Rough figures, taken from calculations and perturbed at random

With approximate HSE06, we obtain for S on the Si site beside Au in place of one Si atom in Si-I a fixed-charge binding energy (q = -1) of 2.21 eV.
With approximate r2SCAN, we obtain for migration of interstitial N in ZrO2 (P21/c) (monoclinic, charge +3) a long-range migration barrier (within the (1 0 0) plane) of 1.79 eV.
With approximate HSE06, we obtain for Ge occupying one La site as a nearest neighbour of the N-on-O substitution in hexagonal La2O3 (P-3m1) a stabilization energy of the pair in Ge_La(+1) + N_O(-1) → Ge_La–N_O(0) of 1.1 eV.
Calculations on a complex of a single F atom replacing O and a vacancy on the Al sublattice at nearest-neighbour separation in rhombohedral perovskite LaAlO3 with approximate HSE06 (remark: the host may rearrange around F_O–v_Al(+1)) yield a transition level below conduction band (+1/-2) of 4.36 eV.
Calculations on the Ta_Hf-Y_Hf complex in monoclinic HfO2 with approximate HSE06 yield a binding energy with pair and constituents neutral of 4.35 eV.
Calculations on the +1 state of interstitial Li in Sc2O3 (Ia-3) (bixbyite) with approximate r2SCAN yield a migration enthalpy (in all three dimensions) of 0.72 eV.
With approximate HSE06, we obtain for Al in place of one Y atom next to the Y vacancy in cubic Y2O3 (Ia-3) (remark: the host may rearrange around Al_Y–v_Y(0)) a fixed-charge binding energy (q = 0) of 1.17 eV.
With approximate HSE06, we obtain for interstitial hydrogen beside fluorine replacing an oxygen atom in zircon, ZrSiO4 a -1/-2 thermodynamic level (from VBM) of 5.85 eV.